Neural-network predictions (not calculations).

Formula & Space group & Functional & Stiffness coefficient c11 [GPa] \\
\hline
Ca4Y4Ag4S3O9 & C2/m & ML-r2SCAN+rVV10 & 170 \\
Zr₆CoAg₂ & Amm2 & ML-r²SCAN & 148 \\
Ba₃ZrF₁₀ & Cmcm & ML-r²SCAN & 110 \\
SmAs₂Si₂ & I4/mmm & ML-r²SCAN & 131 \\
Ba₄AgAl & P4/mmm & ML-r²SCAN & 29 \\
AgYRhGa & F-43m & ML-r²SCAN & 133 \\
Mg₂GaP & C222 & ML-r²SCAN & 102 \\
SbTa₂Si₂ & P4/mbm & ML-r²SCAN & 250 \\